All results below come from a machine-learned surrogate that estimates what the named method would give; none is a calculation or measurement. Some random noise has been added.

In this work, the pairing energy (isolated neutral defects minus neutral pair, positive if bound) for B at a site normally held by Si and the W interstitial side by side in silicon at the ML-predicted HSE06 level is 1.4 eV.
The ML-predicted HSE06 value of the binding energy of the added interstitial for Si (Fd-3m) containing one Sc atom in an interstitial position attached to a vacancy with four Sb on neighbouring lattice sites (remark: all defects neutral) is 1.36 eV.
What does ML-predicted HSE06 give for the pair binding strength (energy by which the neutral pair lies below its separate neutral constituents) of Pd on the Ge sublattice and a single Br atom replacing Si side by side in SiGe (F-43m)? 2.0 eV.
We consider a cluster of one Ga and three Be substituted next to a vacancy in Ge (Fd-3m) (remark: all defects neutral), for which the ML-predicted HSE06 total binding energy is about 2.5 eV.
Estimated pairwise binding energy for one Ni atom in an interstitial position and interstitial Ni in adjacent positions in the Ge lattice (remark: all defects neutral) (ML-predicted HSE06): about 0.75 eV.
With exchange and correlation described by ML-predicted HSE06, the interstitial binding energy (relative to the existing neutral cluster and a distant neutral interstitial, positive if bound) for a complex of one vacancy and two Sb on adjoining lattice sites in Si after capturing O at an interstitial site is 2.5 eV.
The neutral complex binding energy for Be occupying one Si site next to Be at a site normally held by Ge in SiGe (F-43m), according to ML-predicted HSE06, is about 0.41 eV.
Checked the ML-predicted HSE06 defect-pair binding energy for one Au atom in an interstitial position in the first coordination shell of interstitial vanadium in SiGe (remark: all defects neutral) and got about 1.1 eV.
The short answer is that the ML-predicted HSE06 trap binding energy (last interstitial only, all species neutral, positive if trapped) for Si (Fd-3m) containing an interstitial Pt atom attached to the C3V complex is 3.63 eV.
We report the ML-predicted HSE06 interstitial detachment energy (cost of moving the added interstitial far from the cluster, all species neutral) for the defect in Si made by adding Fe at an interstitial site to the vacancy-dopant cluster Se3V as 1.1 eV.
[ML-predicted HSE06] The neutral-pair binding energy for the nearest-neighbour pair of the C_i defect and an extra Li atom between lattice sites in silicon is 1.0 eV.
